Estimates for ideal, clean interfaces

When an Ir(100)/CaHCl(001) junction is calculated with surrogate r²SCAN+rVV10 (remark: this method failed a lab check: work of separation), the work of separation is 0.74 J/m².
When a Ta2Si(112)/GeSb2Te4(0001) junction is calculated with surrogate r²SCAN+rVV10 (remark: this method failed a lab check: work of separation), the work of separation is 2.07 J/m².
We ran surrogate r²SCAN+rVV10 on a WB(001)/rhombohedral GeTe(11-20) junction (remark: this method failed a lab check: work of separation) and found that its work of separation is 1.51 J/m².
When a Pt(111)/KHoS2(10-14) junction is calculated with surrogate r²SCAN+rVV10 (remark: this method failed a lab check: work of separation), the work of separation is 1.48 J/m².
We ran surrogate r²SCAN+rVV10 on Fd-3m Mg2GeO4(111) on I41/amd ScPO4(100) and found that its work of separation is 1.89 J/m².
When a Ru5Si3(010)/Hf3Ge2(111) junction is calculated with surrogate r²SCAN+rVV10, the work of separation is 4.37 J/m².
When a Cu3Sn(100)/LaCuOSe(100) junction is calculated with surrogate r²SCAN+rVV10 (remark: this method failed a lab check: work of separation), the work of separation is 0.89 J/m².
When I4/mmm Y2BiO2(101) on Fm-3m Ag(100) is calculated with surrogate r²SCAN+rVV10, the work of separation is 1.05 J/m².
We ran surrogate r²SCAN+rVV10 on I4/mmm Pt2Si(112) on Pnma LaGaO3(100) (remark: this method failed a lab check: work of separation) and found that its work of separation is 1.56 J/m².
We ran surrogate r²SCAN+rVV10 on a LiZnN(110)/ZnRh2O4(110) junction and found that its work of separation is 2.23 J/m².
When I4/mmm NbGa3(101) on P-3m1 Ag2F(01-11) is calculated with surrogate r²SCAN+rVV10, the work of separation is 2.05 J/m².
We ran surrogate r²SCAN+rVV10 on a CoAl(111)/CuAu(110) junction and found that its work of separation is 3.35 J/m².
We ran surrogate r²SCAN+rVV10 on a PdTe2(0001)/SrN2O6(111) junction (remark: this method failed a lab check: work of separation) and found that its work of separation is 0.18 J/m².
We ran surrogate r²SCAN+rVV10 on a cubic CdSe(111)A/BaMg2P2(0001) junction and found that its work of separation is 1.06 J/m².
We ran surrogate r²SCAN+rVV10 on a Cu(110)/CaIr2P2(10-10) junction (remark: this method failed a lab check: work of separation) and found that its work of separation is 2.12 J/m².
When a V(111)/AlSb(111)B junction is calculated with surrogate r²SCAN+rVV10 (remark: this method failed a lab check: work of separation), the work of separation is 3.42 J/m².
We ran surrogate r²SCAN+rVV10 on Pmmn Cu3Al(021) on I4/mcm Hf2Ge(101) and found that its work of separation is 3.26 J/m².
When a HoTl(111)/TbHg(111) junction is calculated with surrogate r²SCAN+rVV10, the work of separation is 2.96 J/m².
We ran surrogate r²SCAN+rVV10 on a CuSe2(010)/YCo5(10-10) junction and found that its work of separation is 2.92 J/m².
We ran surrogate r²SCAN+rVV10 on Im-3m W(111) on Pnma NaMgF3(010) (remark: this method failed a lab check: work of separation) and found that its work of separation is 0.96 J/m².
We ran surrogate r²SCAN+rVV10 on a NiB(010)/RuSi(100) junction (remark: this method failed a lab check: work of separation) and found that its work of separation is 3.23 J/m².
We ran surrogate r²SCAN+rVV10 on a Lu(10-11)/YPO4(100) junction (remark: this method failed a lab check: work of separation) and found that its work of separation is 1.59 J/m².
We ran surrogate r²SCAN+rVV10 on a SrPd5(0001)/Cr3C(010) junction and found that its work of separation is 5.15 J/m².
When Pm-3m TmIn3(100) on Pm-3m BaZrO3(100) is calculated with surrogate r²SCAN+rVV10 (remark: this method failed a lab check: work of separation), the work of separation is 1.23 J/m².
When a Hf2Ge(211)/Au(111) junction is calculated with surrogate r²SCAN+rVV10, the work of separation is 3.11 J/m².
We ran surrogate r²SCAN+rVV10 on an Au(100)/Nb3Pt(100) junction and found that its work of separation is 3.82 J/m².
We ran surrogate r²SCAN+rVV10 on an Ag(111)/NiSi(011) junction and found that its work of separation is 2.19 J/m².
We ran surrogate r²SCAN+rVV10 on a Pt2Si(100)/PdSe2(001) junction (remark: this method failed a lab check: work of separation) and found that its work of separation is 1.06 J/m².
When an Ag2F(10-10)/RuSe2(100) junction is calculated with surrogate r²SCAN+rVV10 (remark: this method failed a lab check: work of separation), the work of separation is 1.09 J/m².
We ran surrogate r²SCAN+rVV10 on a Cu(111)/MnPt(001) junction and found that its work of separation is 3.44 J/m².
When a Pt(100)/HfSi2(010) junction is calculated with surrogate r²SCAN+rVV10, the work of separation is 5.32 J/m².
When a Rh(111)/YPo(100) junction is calculated with surrogate r²SCAN+rVV10, the work of separation is 2.69 J/m².